Machine-learning estimates for possibly hypothetical materials (not simulated directly)

orthorhombic NiAlO(SbO$_{4}$) (No. 62), T/K = 300 by ML-r2SCAN+U → isotopically pure lattice thermal conductivity 10.0 W/(m K)
triclinic HfAl$_{6}$Te$_{2}$S$_{12}$ (No. 2), T/K = 300 by ML-r2SCAN → isotopically pure lattice thermal conductivity 3.6 W/(m K)
Ca11InP9 (P-1), at 300 K by ML-r2SCAN+rVV10 → isotopically pure lattice thermal conductivity 1.91 W/(m K)
rhombohedral CsC$_{2}$(AsO$_{4}$)$_{3}$ (No. 148), temperature: 300 by ML-r2SCAN → mean lattice thermal conductivity with one isotope of each element at 300 K by the Boltzmann equation in r2SCAN 2.71 W/(m K)